- a-Si$_{0.54}$Al$_{0.46}$O$_x$N$_y$ (N/(N+O) = 0.1): ML-r2SCAN meta-GGA (remark: a learned potential made the glass) form. energy -2.77 eV per atom
- tetragonal Gd$_3$MgHO$_5$ (P4/mnc): ML-r2SCAN meta-GGA modulus of elasticity in shear 74 GPa
- triclinic Fr$_6$TlPb$_5$I$_{18}$ (P$\bar{1}$): ML-r2SCAN meta-GGA electronic contribution to the dielectric constant from r2SCAN 5.25
- rhombohedral Zr$_2$AsS$_2$ (R$\bar{3}$m): ML-vdW-DF-cx predicted VBM–CBM gap 0.00 eV
- monoclinic TaPdPt$_4$ (C2/m): ML-r2SCAN meta-GGA ΔH$_f$ -0.54 eV per atom
- ScO2Cd (Fm-3m), (110) surface: ML-r2SCAN meta-GGA E$_{vac}$ − E$_F$ 3.27 eV
- stack of two TcTe$_2$ monolayers: ML-r2SCAN+rVV10 (remark: this method failed a lab check) ideal work of separation 0.329 J/m²
- rhombohedral Hf$_3$SnO$_8$ (R3m): ML-r2SCAN meta-GGA B$_0$ 205 GPa
- orthorhombic NaCuTiS$_3$ (Pnma), point defect F$_\text{S}$: ML-r2SCAN with HSE06 band edges (remark: further charges may be stable) charge-state transition level (0/-1) referenced to the VBM 1.01 eV
- monoclinic BaSiGe$_3$ (P2/c), at 300 K: ML-r2SCAN meta-GGA lattice thermal conductivity κ$_{pure}$ of isotopically pure material 2.30 W/(m K)
- a-Ti$_{0.3}$Zr$_{0.29}$Hf$_{0.29}$Nb$_{0.12}$O$_{2.06}$: ML-r2SCAN+rVV10 (remark: a learned potential made the glass) Young's modulus 129 GPa
- interface of In$_{0.1875}$Ga$_{0.8125}$As$_{0.3125}$Sb$_{0.6875}$ with GaPSb (Sb fraction 0.875), strained to InP (001): ML-HSE06 with spin–orbit coupling (remark: this method failed a lab check) conduction band offset (GaP$_{0.125}$Sb$_{0.875}$ relative to In$_{0.1875}$Ga$_{0.8125}$As$_{0.3125}$Sb$_{0.6875}$) 0.34 eV
- amorphous Si39N30C19H12 at 2.429 g/cm³: ML-r2SCAN meta-GGA (remark: a learned potential made the glass) static dielectric constant 7.9
- cubic TaIr$_3$ (Pm$\bar{3}$m), Ir and Ta on each other's sites, charge: 0: ML-r2SCAN meta-GGA energy cost of swapping two nearby atoms 4.13 eV
- monoclinic DyTeN$_2$OF (C2/c): ML-r2SCAN meta-GGA (remark: without LO-TO splitting) highest Γ-point phonon frequency 1107 cm-1
- Ag2Zn3 (Fdd2): ML-r2SCAN+rVV10, from the Fermi surface ⟨ħω_p⟩ 6.58 eV